Estimated by a model fitted to DFT

diamond-cubic Ge in Fd-3m, Bi on Ge's site next to W on Ge's site; ML-predicted HSE06 (remark: shallow levels aren't counted); trap level Et − Ev (2+/+): 0.01 eV
monoclinic gallium oxide, complex of Zr replacing Ga and interstitial vanadium; surrogate HSE06; pairing energy (Fermi level at the host's own trapped hole's level, positive means attraction): -1.1 eV
CaF2 in Fm-3m, As on Ca's site next to interstitial C; ML-predicted HSE06; pairing energy (neutral pair from neutral constituents, positive means attraction): 3.03 eV
gallium nitride (GaN) in #186, B interstitial migration, wurtzite, charge state -1; ML-estimated HSE06; migration barrier: 1.86 eV